The room-temperature ML-estimated ionisation potential for Zn₁.₈₆Sn₀.₁₄N₂ is approximately 5.70 eV.